According to ML-r²SCAN, Rb2CaCd2O4 [C2/m] has a hole mass of 3.3 m_e.
At the ML-HSE06 with spin-orbit coupling where it matters, averaged at 300 K, over all directions level, Li2CaSiSe4 [I-42m] shows a mean hole mass in HSE06 of 0.62 mₑ.
At the ML-r2SCAN+rVV10 level, C<sub>12</sub>H<sub>15</sub>N<sub>3</sub>O<sub>7</sub>S [No. 4] shows a hole mass of 10.7 m_e.
At the ML-r2SCAN+rVV10 level, SrZrCl6 [R-3] shows a hole mass of 5.0 m_e.
According to ML-r2SCAN+U, Cr2Ge7O17 [P-1] has a hole mass of 11.2 m_e.
At the ML-r2SCAN+rVV10 level, C<sub>7</sub>H<sub>10</sub>AgClNb<sub>2</sub>O<sub>4</sub> [No. 2] shows a hole mass of 7.6 m_e.
According to ML-r²SCAN, ZrSrTeO<sub>6</sub> [No. 163] has a hole mass of 6.1 m_e.
At the ML-r2SCAN+rVV10 level, ScY<sub>3</sub>Tl<sub>4</sub>S<sub>8</sub> [No. 3] shows a hole mass of 0.40 m_e.
According to ML-r2SCAN+U, Ni<sub>3</sub>SF<sub>6</sub> [No. 1] has a hole mass of 8.9 m_e.
At the ML-r2SCAN+U level, HfLi<sub>2</sub>Cs<sub>2</sub>O<sub>4</sub> [No. 2] shows a hole mass of 7.0 m_e.
According to ML-r2SCAN+U, Pd<sub>4</sub>CrLa<sub>3</sub>Na<sub>4</sub>O<sub>16</sub> [No. 74] has a hole mass of 5.5 m_e.
According to ML-r²SCAN, Ag<sub>3</sub>Fe<sub>4</sub>Al<sub>3</sub>Li<sub>4</sub>H<sub>24</sub> [No. 173] has a hole mass of 12.9 m_e.